The numbers that follow are not calculations or measurements: all are machine-learned estimates of what the specified method would give. Some random noise has been added.

The estimated DFT (r2SCAN) interfacial dopant segregation energy for an extra Mo atom between lattice sites located at the Si(111)/Mg boundary (remark: an idealized interface) is -1.08 eV.
For a single Zr interstitial at the interface between NbGe2 and Si(100) (remark: an idealized interface), estimated DFT (r2SCAN) gives the segregation energy (negative when the best interface site is more stable than a site inside the semiconductor) as -2.12 eV.
Next is the Ga_Si substitutional defect sitting between the HfIr3 film and the Si(100) surface (remark: an idealized interface), where estimated DFT (r2SCAN) puts the interface segregation energy (referenced to the dopant inside the semiconductor, negative if the best interface site attracts it) at -0.98 eV.
This section concerns an interstitial Co atom added to the MgV cluster in diamond-cubic Ge (Fd-3m), whose interstitial trapping energy (energy before capture minus energy after, neutral charge states throughout) in estimated hybrid DFT (HSE06) is 2.19 eV.
The E_bind (neutral pair from neutral constituents, positive if bound) that estimated hybrid DFT (HSE06) assigns to the Mo_i–Ru_C complex in C (Fd-3m) is 3.50 eV.
Within estimated hybrid DFT (HSE06), the attachment energy (one extra neutral interstitial joining a neutral cluster, positive if bound) for a single N interstitial attached to a dopant-vacancy complex of composition Ge4V in elemental silicon (Si) comes to about 3.0 eV.
Within estimated hybrid DFT (HSE06), the binding energy (positive if they attract) (between neutral defects) for a complex of a phosphorus substitutional on oxygen and the hafnium interstitial in C-type Sc2O3 comes to 4.32 eV.
The estimated hybrid DFT (HSE06) result for the total association energy (energy released when the vacancy and all dopants come together, all species neutral) of the dopant-decorated vacancy ZnBi3V in diamond cubic Si (Fd-3m) is 7.34 eV.
Using estimated hybrid DFT (HSE06), we find that the binding energy of the complex (neutral pair from neutral constituents, energy released on pairing) for a vacancy of O next to interstitial Ti in Cu2O (Pn-3m) is 0.8 eV.
Based on estimated r²SCAN+rVV10, the interfacial work of separation (both surfaces relaxed, impurity retained by the one that binds it more strongly) for the Cu(001)/corundum-type Al2O3(11-20) interface with Si at a coverage of 0.45 ML (remark: this method failed a lab check: a work of adhesion's change between two substrates) is estimated at 1.45 J m-2.
Evaluating the pairing energy for neutral pair from neutral constituents (energy released on pairing) for Cl on O's site next to Mo on Sn's site in rutile SnO2 (P42/mnm) with estimated hybrid DFT (HSE06) gives 2.0 eV.
According to estimated DFT (r2SCAN), the work of adhesion (energy per area to part the interface into relaxed surfaces, leaving the impurity where the energy is lower) for the W(110)-on-ZrN(001) interface carrying 9.5e14 atoms/cm² of F (remark: not checked against measurements) equals 0.8 J m-2.
The estimated hybrid DFT (HSE06) functional places the pairing energy for neutral pair from neutral constituents (positive means attraction) for a S–Al defect pair (S(O)–Al(Ga)) in IGZO (InGaZnO4) (P2/m, monoclinic, ordered alloy) at 0.6 eV.
The estimated hybrid DFT (HSE06) association energy (neutral defects, positive means attraction) for a defect pair of interstitial vanadium and substitutional magnesium in diamond-cubic germanium (Fd-3m, cubic) is 2.0 eV.
For a pair made of Te replacing N and a S interstitial defect in aluminium nitride, the estimated hybrid DFT (HSE06) binding energy (positive if they attract) (between neutral defects) is about 3.42 eV.
Within estimated DFT (r2SCAN), the relaxed work of separation for the Au(111)/LiTaO3(10-10) interface with 11.4 S atoms per square nanometre (remark: not checked against measurements) comes to 0.1 J m-2.
